Approximate values: calculated results with some random noise added.

Question: For carbon incorporated on the silicon site surrounded by 3 Ti, 2 Ge and 1 Si (plane 1, site 1) in sample 2 of Si0.5Ge0.5 contacted with amorphous Ti0.50(Si,Ge)0.50, what is the n-SBH change in approximate r2SCAN (VASP, relaxed)? Answer: about 0.05 eV.
Entry for Sn_Ge at the a-Ti0.33(Si,Ge)0.67/Si0.5Ge0.5 interface (layer 2, site 4, neighbors: 1 Ti + 3 Ge + 1 Si, sample 4): approximate r2SCAN (Ansatz, on VASP's structure, k points: 4) n-SBH change = 0.16 eV.
In the case of In for Ge in plane 3 (site 3, with 2 Ge and 2 Si as neighbours) at a contact of amorphous Ti0.50(Si,Ge)0.50 on Si0.5Ge0.5, sample 10, the n-SBH change from approximate r2SCAN (VASP, relaxed) is about 0.3 eV.
The predicted n-SBH change for the B-on-Si defect in atomic layer 3 (site 1, next to 4 Si atoms) of the Si/amorphous Zr0.50Si0.50 junction, sample 4, using approximate r2SCAN (VASP, relaxed), is about 0.5 eV.
Question: For wide sample 9 of the Si/amorphous Ti0.50Si0.50 interface with In in place of Si at site 1 of layer 1 (surrounded by 1 Ti and 4 Si), what is the n-SBH change in approximate r2SCAN (VASP, unrelaxed, spin orbit: False)? Answer: 0.06 eV.
